Machine-learning estimates, not calculations

| Compound | Functional | Remark | Ideal work of separation [J/m^2] |
|---|---|---|---|
| P63/mmc La(0001) on Cmcm V2B3(111) | ML-r2SCAN+rVV10 | - | 3.1 |
| P-43m Cu3NbSe4(100) on P-4m2 AlInP2(001) [zincblende (100)] | ML-r2SCAN+rVV10 | - | 1.1 |
| Cmc21 Si2N2O(100)/Pnma NdBO3(011) stack | ML-r2SCAN+rVV10 | - | 1.9 |
| P4/nmm AgLaOS(001)/Pm-3m CsPbCl3(100) stack | ML-r2SCAN+rVV10 | - | 0.8 |
| Pm-3m ScPd3(100) on Cmcm NiB(111) | ML-r2SCAN+rVV10 | - | 3.6 |
| TiO2(101) (anatase type) with a K(110) overlayer | ML-r2SCAN+rVV10 | this method failed a lab check: a work of adhesion's change between two substrates | 1.1 |
| Sn-ended 211 MAX-structured Ti2SnC(0001) with a Rh(111) overlayer | ML-r2SCAN+rVV10 | this method has passed no lab check, and failed one on pairs that react | 3.7 |
| P6/mmm NdGa2(0001)/Pmmm KAuO2(001) stack | ML-r2SCAN+rVV10 | this method failed a lab check: work of separation | 0.5 |
| P63/mmc Sr(10-11)/Fm-3m Ag(100) stack | ML-r2SCAN+rVV10 | - | 1.6 |
| P63/mmc La(0001)/Fm-3m Pd(100) stack | ML-r2SCAN+rVV10 | - | 4.3 |
| I4/mcm KN3(112) on I-42d CdSiAs2(110) | ML-r2SCAN+rVV10 | - | 0.3 |
| Pm-3n Nb3Pt(111)/Fm-3m Al(111) stack | ML-r2SCAN+rVV10 | - | 4 |